1. Ag4TiTe4 (I-42m), neutral Ag vacancy, Ag-rich: ML-r2SCAN defect formation energy 0.48 eV
2. Co1 Mg4 Pd5 (P4/mmm): ML-r2SCAN estimated band gap 0.00 eV
3. Mg(0001) on top of GaN(10−10): ML-r2SCAN+rVV10 (remark: this method failed a lab check) work of separation 1.75 J/m²
4. Be2 Cd1 Te3 (Cmc21), neutral Cd monovacancy, μ_Cd at the Cd-rich limit: ML-r2SCAN+rVV10 defect formation energy 2.57 eV
5. Y2GaCa3 (P63/mmc): ML-r2SCAN bulk modulus 31.5 GPa
6. Ag4 Sc1 (I4/m), neutral Sc monovacancy, μ_Sc at the Sc-rich limit: ML-r2SCAN defect formation energy 2.43 eV
7. Mg3Ag4Rh8Au12 (Fmm2): ML-r2SCAN plasma frequency 3.82 eV
8. In0.1875Ga0.8125As0.3125Sb0.6875/In0.25Al0.75As0.875Sb0.125 heterojunction, strained to InP (001): ML-HSE06+SOC (remark: this method failed a lab check) hole barrier from the first layer into the second 0.87 eV